Estimates for ideal, clean interfaces

rhombohedral Cr2O3 (01-12)/monoclinic BiO2 (100) junction | surrogate r²SCAN+rVV10 | work of separation: 0.8 J/m²
orthorhombic SrTa2O6 (001)/rhombohedral NaHF2 (11-20) junction | surrogate r²SCAN+rVV10 | work of separation: 0.75 J/m²
P-6m2 MoP(10-11) on P6/mmm ZrB2(10-11) | surrogate r²SCAN+rVV10 | work of separation: 3.5 J/m²
rhombohedral LiCoO2 (0001)/cubic PbTiO3 (100) junction | surrogate r²SCAN+rVV10 | work of separation: 1.58 J/m²